Properties predicted by machine learning for real and hypothetical materials (not simulated directly)

ML-r2SCAN shifted to the HSE06 gap run on IrAgKF6 (No. 149) finished: n_c(589 nm) = 1.58
ML-r2SCAN and r2SCAN+rVV10 run on ordered Hg0.5Zn0.5S (No. 115) finished: refractive index n = 2.66